Estimated by a model fitted to DFT

## Pm-3m MgPd(110) on P63/mmc LiO(11-20)
estimated r2SCAN+rVV10 results
remark: this method failed a lab check: work of separation
work of separation: 1.84 J/m²

## TiO₂(110) (brookite structure)/La(001) interface
estimated r2SCAN+rVV10 results
remark: this method failed a lab check: a work of adhesion's change between two substrates
work of separation: 2.22 J/m²

## VRh₃(111)/AgI(111)A stack
estimated r2SCAN+rVV10 results
remark: this method failed a lab check: work of separation
work of separation: 1.25 J/m²

## V₅Si₃(101)/HoHg(110) stack
estimated r2SCAN+rVV10 results
work of separation: 2.85 J/m²

## Fm-3m TiC(100) on Fd-3m LaRu2(100)
estimated r2SCAN+rVV10 results
work of separation: 2.73 J/m²

## CaZrO₃(100)/MgSe(100) stack
estimated r2SCAN+rVV10 results
work of separation: 0.81 J/m²

## WC(11-20)/Sr₃BiN(110) stack
estimated r2SCAN+rVV10 results
remark: this method failed a lab check: work of separation
work of separation: 1.64 J/m²

## cubic La(111)/WN(10-10) stack
estimated r2SCAN+rVV10 results
work of separation: 3.08 J/m²

## FePt(001)/VTc(111) stack
estimated r2SCAN+rVV10 results
work of separation: 4.79 J/m²

## MoB₂(10-14)/Ti₃InN(111) stack
estimated r2SCAN+rVV10 results
work of separation: 4.33 J/m²

## Pnma GdAlO3(110) on Pnma BaCO3(100)
estimated r2SCAN+rVV10 results
work of separation: 1.39 J/m²

## InS(010)/KSmS₂(10-11) stack
estimated r2SCAN+rVV10 results
work of separation: 0.58 J/m²

## Ni₃Se₂(10-11)/SrSnO₃(010) stack
estimated r2SCAN+rVV10 results
remark: this method failed a lab check: work of separation
work of separation: 0.91 J/m²

## P6/mmm ThIr5(0001) on P63mc BeO(10-10)
estimated r2SCAN+rVV10 results
remark: this method failed a lab check: work of separation
work of separation: 1.63 J/m²

## Sb₂Te₂Se(0001)/Rb₂Se(111) stack
estimated r2SCAN+rVV10 results
work of separation: 0.21 J/m²

## NbB₂(0001)/Al(111) stack
estimated r2SCAN+rVV10 results
work of separation: 4.05 J/m²

## hexagonal NbN(10-12)/Hf₂Si(211) stack
estimated r2SCAN+rVV10 results
work of separation: 4.08 J/m²

## P6/mmm SrAg5(0001) on Fm-3m Al(111)
estimated r2SCAN+rVV10 results
work of separation: 2.13 J/m²